Estimated by a model fitted to DFT

ML-r2SCAN+rVV10 predicts that HfTe₂ (0001) (P-3m1) deposited on InSe (0001) (R3m) (remark: this method failed a lab check: work of separation) has a W_sep of 0.27 J/m^2.

ML-r2SCAN+rVV10 predicts that HoTl (110) (Pm-3m) deposited on CuGaS₂ (101) (I-42d) (remark: this method failed a lab check: work of separation) has a W_sep of 1.93 J/m^2.

ML-r2SCAN+rVV10 gives LaGa₂ (10-11) (P6/mmm) deposited on Cs₂PtC₂ (10-10) (P-3m1) (remark: this method failed a lab check: work of separation) a W_sep of 0.45 J/m^2.

ML-r2SCAN+rVV10 predicts that Ta₅Si₃ (110) (I4/mcm) deposited on InTe (110) (Fm-3m) has a W_sep of 2.35 J/m^2.